Values estimated by a neural network for known or invented materials (not simulated directly).

We ran ML-DFT-r2SCAN on a-Ni$_{66}$W$_{28}$Mo$_6$ (remark: a learned potential made the glass; the modulus is about 15% above a fully relaxed glass's) and found that its elastic modulus is 169 GPa.
We ran ML-r2SCAN+rVV10 on non-crystalline ZnO-In$_2$O$_3$-GeO$_2$ (17 mol% In$_2$O$_3$ and 11.7 mol% GeO$_2$, balance ZnO) (remark: a learned potential made the glass) and found that its elastic modulus is 95 GPa.
When a-Ga$_{80}$Zr$_{15}$Si$_5$ is calculated with ML-DFT-r2SCAN (remark: a learned potential made the glass; the modulus is about 15% above a fully relaxed glass's), the elastic modulus is 84 GPa.
We ran ML-r2SCAN+rVV10 on non-crystalline HfO$_2$-Al$_2$O$_3$-Nb$_2$O$_5$ (21.2 mol% Al$_2$O$_3$ and 3.8 mol% Nb$_2$O$_5$, balance HfO$_2$) (remark: a learned potential made the glass) and found that its elastic modulus is 150 GPa.